Machine-learning estimates, not calculations

C40-type TaSi2(11−21) with an Ag(111) overlayer / ML-r2SCAN+rVV10 (remark: this method has passed no lab check, and failed one on pairs that react) / work of separation (WoS): 2.22 J/m^2
I41md NbP(101) on I41/amd Sn(110) / ML-r2SCAN+rVV10 / work of interfacial separation: 1.95 J/m^2
Bi2MgO6(100) [P42/mnm] on BaNiO3(11-20) [P63/mmc] / ML-r2SCAN+rVV10 / work of interfacial separation: 1.38 J/m^2
P6222 TaGe2(10-11) on Pnnm NiSb2(010) / ML-r2SCAN+rVV10 / work of interfacial separation: 1.82 J/m^2
Ti-terminated 211 MAX-type Ti2AlC(0001) with a K(110) overlayer / ML-r2SCAN+rVV10 (remark: this method has passed no lab check, and failed one on pairs that react) / work of separation (WoS): 0.92 J/m^2
Ba2PdF6(100) [Cmce] on SrAgP(10-10) [P63/mmc] / ML-r2SCAN+rVV10 / work of interfacial separation: 1.3 J/m^2
ζ-Fe2N-type W2C(111) with an Y(0001) overlayer / ML-r2SCAN+rVV10 (remark: this method has passed no lab check, and failed one on pairs that react) / work of separation (WoS): 3.42 J/m^2
V-terminated cubic perovskite-type SrVO3(001) with a Bi(0001) overlayer / ML-r2SCAN+rVV10 (remark: this method has passed no lab check, and failed one on pairs that react) / work of separation (WoS): 0.57 J/m^2